Estimates, from a fitted model

# ML-estimated Young's modulus E [GPa]; ML-estimated indentation hardness [gigapascals]; ML-estimated formation enthalpy [eV per atom]; ML-estimated bulk modulus K [GPa]
ZnTiZr2Sb2 (zinc titanium zirconium antimonide): 159 5.2 -0.74 106
Mn0.16Mo0.84C (manganese molybdenum carbide): 447 20.8 -0.16 308
PRh0.4Cl1.6: 34.5 2.59 -0.8 20.6
SrSm2CuO5 (space group Pnma): 159 7.6 -3.0 130
Gd2BaAl2O7 (gadolinium barium aluminum oxide): 227 10.3 -3.6 155
V6Si7Pd16: 172 5.9 -0.52 180
Al2MgTm: 110 2.35 -0.36 68
Er2Yb2Lu2C6O21: 138 6.9 -2.7 111
intermetallic TbSc: 65 0.68 -0.10 46.6
HfPdBi: 91 2.88 -0.53 111
ordered CoIn0.5Ga0.5: 165 4.59 -0.15 155
Ge0.98Ni0.02: 103 6.0 0.01 71
FeN4Cd3: 110 4.93 0.15 118
Zr0.89Y0.11O1.926 (zirconium yttrium oxide): 214 14.2 -3.8 182
Ni4Sb3.6Sn8.4: 103 3.30 -0.22 82
NaK5N4Cl2O12: 23.0 0.381 -1.2 19.5